Surrogate-model predictions for materials that may not exist (not simulated directly).

Crystal & Symmetry & System & Method & Remark & Result \\
\hline
CsRb3Li2Bi2 & Cmcm & - & ML-r2SCAN+rVV10 & - & compression modulus 12.4 GPa \\
AlAs0.1875P0.1875Sb0.625/MgSe heterostructure on GaAs(001) & - & - & ML-HSE06 with spin–orbit coupling & this method failed a lab check & hole barrier from the first layer into the second layer 2.25 eV \\
Ta(110) coating on CeO2(111) & - & - & ML-r2SCAN+rVV10 with HSE06 band edges & - & electron Schottky barrier 0.65 eV \\
amorphous Al-Te-La (31 at.% Te and 19 at.% La, balance Al) & - & - & ML-r2SCAN+rVV10 & a learned potential made the glass & formation energy relative to the pure elements -0.63 eV per atom \\
P63/mmc Ru(0001) on R-3m ScAlCO(11-20) & - & - & ML-r2SCAN+rVV10 with HSE06 band edges & this method failed a lab check & electron Schottky barrier 0.66 eV \\
Sr3Pd2Cr3 & Cmcm & - & ML-r2SCAN+rVV10 & - & modulus of rigidity 20.8 GPa \\
TbBi2O4I & P4/mmm & - & ML-r2SCAN & - & static εr 25.5 \\
amorphous Se-Sb-S (25 at.% Sb and 15 at.% S, balance Se) & - & - & ML-r2SCAN with HSE06's shift & a learned potential made the glass; this method failed a lab check & estimated optical band gap (Tauc) 1.31 eV \\
amorphous Al43Si32Sc25 oxide & - & - & an ML model of a learned potential & - & density 2.86 g/cm3 \\
magnesium monoxide & P4_2/mnm & (301) facet, from the bulk band edges & ML-r2SCAN & - & ionisation energy 5.72 eV \\
Nd5Sn6Sb3As8 & P6_3/mcm & - & ML-r2SCAN+rVV10 & - & E_form -0.76 eV per atom \\
Na2Sr2RuNb3O12 & P-3m1 & - & ML-r2SCAN+U & - & compression modulus 180 GPa \\